{"formula": "Os(0001) on B-ended ReB2(0001) (rhenium diboride structure)", "xc": "ML-r2SCAN+rVV10", "remark": "this method failed a lab check", "contact angle θ [degrees]": 86}
{"formula": "tin(100) deposited on lithium chloride (001) (rock salt type)", "xc": "ML-r2SCAN+rVV10", "remark": "this method failed a lab check", "contact angle θ [degrees]": 124}
{"formula": "K(110) on PbO(001) (litharge structure)", "xc": "ML-r2SCAN+rVV10", "remark": "this method failed a lab check", "contact angle θ [degrees]": 63}
{"formula": "cadmium(0001) deposited on calcium stannate (001) (orthorhombic perovskite type)", "xc": "ML-r2SCAN+rVV10", "remark": "this method failed a lab check", "contact angle θ [degrees]": 45}
{"formula": "cerium(001) deposited on hafnium nitride (001) (rock salt type)", "xc": "ML-r2SCAN+rVV10", "remark": "this method failed a lab check", "contact angle θ [degrees]": 41}
{"formula": "aluminum(001) deposited on magnesium fluoride (110) (rutile type)", "xc": "ML-r2SCAN+rVV10", "remark": "this method failed a lab check", "contact angle θ [degrees]": 131}
{"formula": "In(101) on YTaO4(010) (M′-fergusonite structure)", "xc": "ML-r2SCAN+rVV10", "remark": "this method failed a lab check", "contact angle θ [degrees]": 104}
{"formula": "nickel(111) deposited on Mo-terminated trimolybdenum silicide (110) (A15 type)", "xc": "ML-r2SCAN+rVV10", "remark": "this method failed a lab check", "contact angle θ [degrees]": 33}
{"formula": "Ni(001) on HfC(110) (rock salt structure)", "xc": "ML-r2SCAN+rVV10", "remark": "this method failed a lab check", "contact angle θ [degrees]": 52}
{"formula": "bismuth(0001) deposited on tellurium dioxide (100) (paratellurite type)", "xc": "ML-r2SCAN+rVV10", "remark": "this method failed a lab check", "contact angle θ [degrees]": 97}
{"formula": "lithium(110) deposited on lanthanum indate (010) (orthorhombic perovskite type)", "xc": "ML-r2SCAN+rVV10", "remark": "this method failed a lab check", "contact angle θ [degrees]": 0}
{"formula": "iron(110) deposited on lanthanum scandate (010) (orthorhombic perovskite type)", "xc": "ML-r2SCAN+rVV10", "remark": "this method failed a lab check", "contact angle θ [degrees]": 112}
{"formula": "Ag(111) on Nb-ended NbB2(0001) (aluminium diboride structure)", "xc": "ML-r2SCAN+rVV10", "remark": "this method failed a lab check", "contact angle θ [degrees]": 0}
{"formula": "Pt3Sn(111) on BeAl2O4(101) (olivine structure)", "xc": "ML-r2SCAN+rVV10", "remark": "this method failed a lab check", "contact angle θ [degrees]": 107}
{"formula": "scandium trialuminide (111) deposited on indium tantalate (010) (wolframite type)", "xc": "ML-r2SCAN+rVV10", "remark": "this method failed a lab check", "contact angle θ [degrees]": 78}
{"formula": "barium(110) deposited on tantalum disilicide (10−11) (C40 type)", "xc": "ML-r2SCAN+rVV10", "remark": "this method failed a lab check", "contact angle θ [degrees]": 0}